These calculated values have been blurred a little, so none is exact

approximate HSE06 predicts that Si on Hf's site next to interstitial N in monoclinic HfO2 [P21/c] (remark: N_i can rearrange into a lower defect) has a binding energy (energy cost of separating the pair) for Si_{Hf}[0] + Nᵢ[-] -> (Si_{Hf}–Nᵢ)[-] of 1.59 eV.
approximate HSE06 predicts that the Al_{Ga}-V_{Ga} associate in monoclinic IGZO [P2/m, #10] (ordered arrangement of the alloy atoms) (remark: the host may rearrange around Al_Ga–v_Ga(0); Al_Ga–v_Ga can rearrange into a lower defect; the host may rearrange around v_Ga(0); v_Ga can rearrange into a lower defect) has a binding energy (energy cost of separating the pair) for p-type limit, E_F = E_v of 0.19 eV.
approximate HSE06 gives Ni hopping between interstitial positions in orthorhombic disilicon dinitride oxide (+1 charge state, unpaired electrons: 1) a migration barrier height along [0 0 1] of 0.06 eV.
approximate HSE06 predicts that the Cᵢ-Cᵢ associate in 4H-silicon carbide [P6₃mc, #186] has a binding energy (energy cost of separating the pair) for Cᵢ[+] + Cᵢ[+] -> (Cᵢ–Cᵢ)[2+] of 3.6 eV.